Estimates for ideal, clean interfaces

| formula | method | remark | work of interfacial separation [J m⁻²] |
|---|---|---|---|
| Pd(111)/HoTl(111) | ML-r²SCAN+rVV10 | - | 3.67 |
| P4/mmm MnIr(101) on Fm-3m Co(110) | ML-r²SCAN+rVV10 | - | 4.33 |
| KDyS2(10-14)/Nb2O5(100) | ML-r²SCAN+rVV10 | - | 0.73 |
| Fm-3m Cu(111) on P63/mmc GaSe(0001) | ML-r²SCAN+rVV10 | this method failed a lab check: work of separation | 0.59 |
| Hf5Ge3(10-11)/BaSnO3(110) | ML-r²SCAN+rVV10 | this method failed a lab check: work of separation | 3.31 |
| RbLuSe2(11-20)/Th2N2Te(103) | ML-r²SCAN+rVV10 | - | 0.75 |
| TiIr3(110)/ErAuSn(110) | ML-r²SCAN+rVV10 | this method failed a lab check: work of separation | 3.79 |
| C2/m NbTe2(10-1) on Pbcn V2C(010) | ML-r²SCAN+rVV10 | - | 1.9 |